Machine-learning estimates, not calculations

[surrogate HSE06] diamond cubic Si [Fd-3m, No. 227], Fe–As complex (Fe_{i}–As_{Si}): Eb (As_{Si} (q = +1) + Fe_{i} (q = +1) -> (As_{Si}-Fe_{i}) (q = +2), positive if bound) = -0.45 eV
[estimated HSE06] sinoite (Si2N2O), Ni–F complex (Ni_{i}–F_{N}) (remark: shallow levels aren't counted): (+2/0) CTL below the CBM = 3.91 eV
[surrogate r2SCAN] GaP [F-43m, No. 216], Zr_{i} migration, zinc-blende, charge state +1: migration barrier = 1.92 eV
[ML-HSE06] ZB InP, B–Al complex (B_{In}–Al_{In}): Eb (EF at midgap, positive if bound) = -0.11 eV